A machine-learned model estimated all of the following values to approximate the stated functional; they are not calculations or measurements. Some random noise has been added.

In this work, the work of separation for Au(001)/CaWO4(001) (scheelite structure) with 0.92 ML of Cl between film and substrate (remark: not checked against measurements) at the estimated r2SCAN level is about 0.1 J/m2.
Estimated r2SCAN+rVV10 puts the relaxed separation work (lower of the values for leaving the impurity on the film or on the substrate) for the Nb(110)/CuAl2-type Ta2B(101) interface with Mg impurities at 1.1e15 cm⁻² (remark: this method has passed no lab check, and failed one on pairs that react) at 2.55 J/m2.
The estimated r2SCAN relaxed work of separation (impurity left on the energetically preferred surface) for a film of Ag(001) on MoB2(10-14) (rhombohedral MoB2 structure) with 11.4 B atoms per square nanometre at the interface (remark: not checked against measurements) is about 1.6 J/m2.
If estimated r2SCAN+rVV10 is used for a layer of NiAl(110) on a substrate of N-ended ε-TaN-type TaN(11-21) with 2.9 atoms of Si per square nanometre sandwiched between them (remark: this method has passed no lab check, and failed one on pairs that react), the resulting relaxed separation energy per unit area is 2.46 J/m².
Applied to an overlayer of Ni(001) on In2O3(110) (bixbyite structure) with 12.4 atoms/nm² of F at the buried interface (remark: this method failed a lab check: a work of adhesion's change between two substrates), estimated r2SCAN+rVV10 gives the relaxed work of separation as 1.0 J/m².
The estimated r2SCAN+rVV10 functional places the relaxed work of separation (cost per unit area of detaching the film, with the impurity on the more favourable face) for Sc(0001) on Si2N2O(110) (sinoite structure) with 1.1e15 atoms/cm² of P trapped beneath the film (remark: this method failed its lab check) at about 1.65 J/m².
